Estimates for ideal, clean interfaces

crystal & method & remark & work of separation [J m-2] \\
\hline
cubic Pd(100)/hexagonal Nb$_{2}$GaC(10-10) & ML-r2SCAN+rVV10 & - & 3.31 \\
orthorhombic Cu$_{3}$Ge(001)/cubic TiRu(110) & ML-r2SCAN+rVV10 & - & 3.55 \\
hexagonal Sr(10-10)/hexagonal ScTe(10-10) & ML-r2SCAN+rVV10 & - & 0.83 \\
cubic Nb(110)/orthorhombic Mg$_{2}$SiO$_{4}$(010) & ML-r2SCAN+rVV10 & this method failed a lab check: work of separation & 1.58 \\
cubic TiN(100)/rhombohedral Ni$_{3}$Se$_{2}$(10-11) & ML-r2SCAN+rVV10 & - & 1.3 \\
trigonal BaMg$_{2}$Sb$_{2}$(10-11)/trigonal SrMg$_{2}$Bi$_{2}$(10-11) & ML-r2SCAN+rVV10 & - & 0.99 \\
C2/m Gd3BiO3(100) on P-3m1 MgAl2C2(0001) & ML-r2SCAN+rVV10 & - & 1 \\
cubic Lu$_{2}$O$_{3}$(100)/cubic MgTe$_{2}$(100) & ML-r2SCAN+rVV10 & - & 1.21 \\
tetragonal Co$_{2}$B(110)/cubic Pd(111) & ML-r2SCAN+rVV10 & - & 4.19 \\
P-62m SrAs(10-10) on Fm-3m CaS(100) & ML-r2SCAN+rVV10 & - & 0.75 \\
hexagonal LaZn$_{5}$(0001)/hexagonal SrIn$_{2}$P$_{2}$(0001) & ML-r2SCAN+rVV10 & this method failed a lab check: work of separation & 2 \\
tetragonal Ba$_{2}$Nb$_{5}$O$_{9}$(001)/cubic Cu$_{15}$Si$_{4}$(100) & ML-r2SCAN+rVV10 & - & 1.28 \\